ML-r²SCAN gives URu2Ge2 [I4/mmm] an interband ε2 (3 eV) of 13.
ML-r²SCAN predicts that Sc3Zn2Si4 [C2/m, no. 12] has an interband ε2 (3 eV) of 17.
ML-r²SCAN predicts that Ca3Cd2Al [P4/mmm, no. 123] has an interband ε2 (3 eV) of 6.8.
ML-r²SCAN gives Sc3Rh7Ge4 [P6_3/mmc, no. 194] an interband ε2 (3 eV) of 14.
ML-r²SCAN predicts that Y4GaCBi [P4_2/m, no. 84] has an interband ε2 (3 eV) of 11.
ML-r²SCAN gives Sc3Zn3Al2 [Cmcm, no. 63] an interband ε2 (3 eV) of 10.
ML-r²SCAN gives BaMg4In2Al [R-3m, no. 166] an interband ε2 (3 eV) of 10.
ML-r²SCAN predicts that LaScZr2P4 [P2/m, no. 10] has an interband ε2 (3 eV) of 11.